Approximate values: calculated results with some random noise added.

The E_bind (p-type limit, E_F = E_v, isolated defects minus complex) for a pair made of Mg at the Ga position and Be in an interstitial position (Mg_Ga–Be_i) in alpha-GaN, according to approximate HSE06 hybrid DFT, is 1.37 eV.
With approximate r2SCAN meta-GGA, the E_seg at the most stable site for Ru alloyed with Se (T = 550 K) is about -1.58 eV.
For a system consisting of Mg in place of Al, Ga or In at the interface of In0.5Al0.5P on In0.5Ga0.5P(001) (1.55×10¹⁴ per cm²), the approximate r2SCAN meta-GGA interfacial segregation energy relative to bulk In0.5Al0.5P is about -0.09 eV.
The short answer is that the approximate r2SCAN meta-GGA W_sep (unrelaxed) for the LuTl/a-ZrO2 interface (remark: a learned potential made the glass) is 2.78 J m⁻².
Based on approximate HSE06 hybrid DFT, the trap depth E_c − E_t (2+/+) for a pair made of P at a substitutional site and S at a substitutional site (PC–SC) in C (#227) is estimated at 3.0 eV.
